{"formula": "monoclinic Al2O2(O2)", "sg": "No. 12", "xc": "ML-r2SCAN+SOC", "energy separation of the spin-split conduction bands [meV]": 0.0}
{"formula": "tetragonal CaBi2Se2F4", "sg": "No. 139", "xc": "ML-r2SCAN+SOC", "energy separation of the spin-split conduction bands [meV]": 0.0}
{"formula": "monoclinic Pd5ZnCl12", "sg": "No. 12", "xc": "ML-r2SCAN+SOC", "energy separation of the spin-split conduction bands [meV]": 0.0}
{"formula": "ThNaPO", "sg": "P4/nmm", "xc": "ML-r2SCAN+SOC", "energy separation of the spin-split conduction bands [meV]": 0.0}